Surrogate-model predictions

Compound & Theory & Remark & Work of separation [J/m²] \\
\hline
P4/nmm BaZrN$_2$(001)/Fm$\bar{3}$m GeTe(111) interface & estimated r2SCAN+rVV10 & - & 1.15 \\
P6$_3$/mmc Hf(10$\bar{1}$0)/P6$_3$/mmc Zr(10$\bar{1}$1) interface & estimated r2SCAN+rVV10 & - & 3.64 \\
Cmcm Hf$_3$AlN(001)/P6$_3$/mmc Re(10$\bar{1}$0) interface & estimated r2SCAN+rVV10 & - & 4.42 \\
Fm$\bar{3}$m Ag(110)/I4/mcm Ba$_3$TiS$_5$(001) interface & estimated r2SCAN+rVV10 & this method failed a lab check: work of separation & 0.83 \\
Re(0001) on Ta2C(01−12) (anti-CdI2 structure) & estimated r2SCAN+rVV10 & this method has passed no lab check, and failed one on pairs that react & 4.36 \\
CuAu(101) bonded to Si-terminated CoSi(111) & estimated r2SCAN+rVV10 & this method has passed no lab check, and failed one on pairs that react & 2.9 \\
P-3m1 Rb2PtC2(10-10) on Cmc21 Rb2S3(010) & estimated r2SCAN+rVV10 & - & 0.5 \\
Pnma Pt$_2$Ge$_3$(100)/C2/m ZnV$_2$O$_6$(001) interface & estimated r2SCAN+rVV10 & this method failed a lab check: work of separation & 0.72 \\